Machine-learning estimates, not calculations

When the V8N (110)/HfS3 (001) interface is calculated with ML-estimated r2SCAN+rVV10 (remark: this method failed a lab check: work of separation), the interfacial work of separation is 3.86 J/m².

We ran ML-estimated r2SCAN+rVV10 on the Ti (10-10)/Mo2B (101) interface and found that its interfacial work of separation is 5.24 J/m².